Values estimated by a neural network for materials that may not exist

- ThAu2NF6 (P2221): ML-HSE06 estimated bandgap energy 2.1 eV
- BiCa<sub>2</sub>O<sub>6</sub>V (No. 12): ML-HSE06 estimated bandgap energy 3.4 eV
- Bi<sub>2</sub>CaF<sub>4</sub>O<sub>2</sub> (No. 139): ML-G0W0 with spin-orbit coupling estimated bandgap energy 4.2 eV
- KNb13O33 (P1): ML-GW (G0W0 from r2SCAN) estimated bandgap energy 3.7 eV
- C<sub>16</sub>H<sub>17</sub>ClO<sub>2</sub>Sn (No. 9): ML-G0W0 from HSE06 with spin-orbit coupling estimated bandgap energy 5.9 eV
- Ba<sub>4</sub>HfO<sub>6</sub> (No. 167): ML-GW (G0W0 from r2SCAN) estimated bandgap energy 5.2 eV
- As<sub>12</sub>Ge<sub>8</sub>P<sub>4</sub>TaZn<sub>7</sub> (No. 1): ML-HSEsol estimated bandgap energy 0.5 eV
- Ba<sub>2</sub>CeS<sub>3</sub>Se<sub>2</sub>Zn (No. 149): ML-HSE06 estimated bandgap energy 1.8 eV